None of the values below was calculated or measured; each is a machine-learned estimate of what the named method would yield. Some random noise has been added.

Based on estimated r2SCAN, the segregation energy (minimum dopant energy over interface sites minus its energy within the semiconductor) for the Ta_i defect in the interfacial region of Sb/Si(001) (remark: an idealized interface) is estimated at -0.7 eV.
Evaluating the best-site segregation energy for B at an interstitial site at the boundary between Ge(110) and a film of RhSi (remark: an idealized interface) with estimated r2SCAN gives -2.9 eV.
Evaluating the segregation energy (minimum dopant energy over interface sites minus its energy within the semiconductor) for a single B interstitial at the Mo/Si(110) interface (remark: an idealized interface) with estimated r2SCAN gives -3.5 eV.
If estimated r2SCAN is used for an extra Sc atom between lattice sites at an interface site in the PdGa/Si(001) stack (remark: an idealized interface), the resulting solute segregation energy (energy with the dopant at its preferred interface site less that with it in the semiconductor) is -2.7 eV.
If you need the segregation energy for one Mn atom in an interstitial position at the junction of TiAl3 and Si(111) (remark: an idealized interface), estimated r2SCAN gives about -3.0 eV.
Property: solute segregation energy (energy with the dopant at its preferred interface site less that with it in the semiconductor); system: the Ti_i defect at the interface of Zr2Ag on Si(001) (remark: an idealized interface); estimated r2SCAN value: about -2.21 eV.
Here the interfacial segregation energy (energy at the preferred interface site, taking the semiconductor interior as zero) for the YSi/Ge(110) heterointerface hosting a single Ni interstitial (remark: an idealized interface) is given by estimated r2SCAN as -1.6 eV.
For an interstitial W atom sitting between the Ru film and the Si(110) surface (remark: an idealized interface), the estimated r2SCAN interface segregation energy is -3.02 eV.
Our estimated r2SCAN estimate of the segregation energy (energy change on moving the dopant from inside the semiconductor to its most stable interface site) for an extra Ta atom between lattice sites at the junction of Re (hcp) and SiGe(001) (remark: an idealized interface) is about -2.9 eV.
The table lists the estimated r2SCAN minimum segregation energy (interface minus semiconductor interior, at the most favourable site) for a single Co interstitial at the boundary between Ge(110) and a film of Nb3Ga (remark: an idealized interface) as about -2.0 eV.
With estimated r2SCAN, the solute segregation energy (energy with the dopant at its preferred interface site less that with it in the semiconductor) for the S_Si substitutional defect at the Si(111) face beneath a layer of ZrCu5 (remark: an idealized interface) is -1.5 eV.
